Estimates, from a fitted model

Columns: ML-estimated band gap energy [electron volts]; ML-estimated coefficient of thermal conductivity [W/(cm K)]; ML-estimated volume modulus [gigapascals]; ML-estimated modulus of elasticity [GPa]; ML-estimated melting point [kelvins]
Sb0.04Bi1.96C2O7 = 3.56 0.012 65 75 1069
F14 Fe6 O9 Zr5 = 3.21 0.025 110 118 1521
Ba0.05Sr0.95PbO3 = 1.82 0.016 120 130 1668
LiInTe1.9S0.1 = 1.78 0.022 29 29.2 956
Au0.4Cu0.6Se = 0.58 0.015 44 44.8 900
I2 In1 Ir2 = 1.28 0.041 44 54 1188
FeSbS3 = 0.85 0.021 38 51 977
O7 Rb1 Se2 Ta1 = 4.50 0.015 30 56 1145
Al1.1Cu0.9Se2.1 = 2.66 0.030 74 75 1440
Ag0.3568Cu0.5352Ga5.503Se7.605 = 1.86 0.022 45 58 1245
CaSe0.1S0.9 = 4.28 0.09 62 99 2501
Nb3 O8 Tl1 = 3.09 0.017 110 129 1615
Pr(InSe2)3 = 0.99 0.0062 49 56 1255
Mg0.99V0.01O (R-3m) = 5.28 0.27 160 305 2886
Mg0.58Cu0.42O = 1.76 0.063 130 213 1743
Cd1 K1 La1 S3 = 3.19 0.014 32 44.3 1368
monoclinic Mg2 O7 S1 Se1 (P21, monoclinic) = 6.23 0.022 62 97 1122
In1 K1 Te4 = 1.11 0.0066 20 27.4 825
AgAs3H2I0.54O8.46 = 2.85 0.015 42 52 755
Ho1 O6 Sr2 Ta1 = 4.62 0.026 150 199 2856
SnSe0.201Te0.469S0.3I0.03 = 0.62 0.0054 36 43.1 915
orthorhombic K1 O1 Rb1 (Cmce, orthorhombic) = 2.73 0.015 28 27.8 878
As0.6GaSb0.4 = 0.80 0.12 67 98 1146
tetragonal Ag2Sn0.8ZnSi0.2S4 (I-4, tetragonal) = 2.16 0.0072 57 52 1192
Ne0.85As0.15 = 8.98 0.020 3.7 8.8 82.4
tetragonal In1 O8 Tb1 V2 (I41/amd, tetragonal) = 3.17 0.054 120 121 1750
Cs0.98Rb0.02Au3Se2 = 2.03 0.0064 12 15.6 858
Cd12Si17(B4O29)2 = 5.35 0.030 130 152 1570
Rb0.4Na2.6FePCO7 = 3.28 0.015 62 71 1060
K2Pd0.6Sn0.4Br4 = 1.75 0.0047 13 17.3 685
Ga2 Se4 Sr1 = 2.93 0.014 35 52 1290
Cl2 La4 Ni3 O14 = 3.04 0.023 110 114 1633